Estimates from a network trained on simulations for materials that may not exist (not calculations):

Ga(010) on YF3(001) (β-YF3 structure) | ML-r2SCAN+rVV10 with HSE06 band edges | electron barrier height 4.17 eV
LiAc2NbO6 [P21/c, monoclinic], point defect V_O^0, oxygen chemical potential at its upper limit | ML-r2SCAN | ΔEf 6.61 eV
a-In13.2W9.3Sn8.6Zn2O66.9 | ML-r2SCAN+rVV10 (remark: a learned potential made the glass) | formation energy per atom -1.93 eV per atom
BeGeO3 [Cmcm, orthorhombic] | ML-HSE06 | static εr 12.8
CaV4O10 [Pmm2, orthorhombic] | ML-r2SCAN+U and HSE06 | static εr 11.7
MgAu3 [Pm-3m] | ML-r2SCAN+rVV10 | predicted energy gap 0.00 eV
In0.5Al0.5P/In0.3125Ga0.6875As0.1875P0.8125 heterostructure grown on In0.625Al0.375As(001) | ML-HSE06+SOC (remark: this method failed a lab check) | VBO (In0.5Al0.5P − In0.3125Ga0.6875As0.1875P0.8125) -0.43 eV
KRh4Sb12 [Im-3, cubic] | ML-r2SCAN | electrical resistivity at 300 K 127 μΩ-cm
YNp2CrSe4S4 [Pc, monoclinic] | ML-HSE06 | predicted energy gap 0.81 eV
SrMgTe2 [Pnma, orthorhombic] | ML-r2SCAN+rVV10 | hole effective mass 0.65 m_0
V2O2BrCl [Pmm2, orthorhombic] | ML-r2SCAN+U+rVV10 | hole effective mass 3.5 m_0
MgCaO2 [Pmn21, orthorhombic] | ML-HSEsol (remark: without LO-TO splitting) | highest optical phonon frequency at Γ 608 cm^-1
LiAl6Mo3H2O18 [P21] | ML-r2SCAN | electron effective mass 10.8 m_0
Ag2SmNpO6 [Fm-3m, cubic] | ML-r2SCAN | hole effective mass 2.19 m_0
a-La25.2Zr13.6O53.9N7.3 | ML-r2SCAN+rVV10 (remark: a learned potential made the glass) | mass density ρm 5.96 g/cc
RaSeP2 (010) [Pna21, orthorhombic] | ML-r2SCAN+rVV10 | ionization potential (IP) 4.20 eV
W [Im-3m, cubic], dilute limit of S doping | ML-r2SCAN | solution energy relative to the elemental solute 2.77 eV
Cu2MgTiTe4 (100) [P-42m, tetragonal] | ML-r2SCAN | ionization potential (IP) 4.93 eV
NaBaAsS3 [P-3, trigonal], at a temperature of 300 K | ML-r2SCAN+rVV10 | lattice thermal conductivity without isotope scattering 0.80 W/(m K)
ZnCoVO4 [C2, monoclinic] | ML-r2SCAN+U (remark: without LO-TO splitting) | highest optical phonon frequency at Γ 708 cm^-1
LaTh2Ru3 (001) [Pmmn, orthorhombic] | ML-r2SCAN | surface energy 0.88 J/m²
a-GaSiSbSe (atomic ratio Ga:Si:Sb:Se = 5:2:18:75) | an ML model of a learned potential | ρ_mass 4.73 g/cc
Na7PaAgCl13 [P1] | ML-r2SCAN+rVV10 (remark: without LO-TO splitting) | highest optical phonon frequency at Γ 302 cm^-1
Ca3SnZr2O9 (10-1) [P21/c, monoclinic] | ML-r2SCAN | surface energy 1.37 J/m²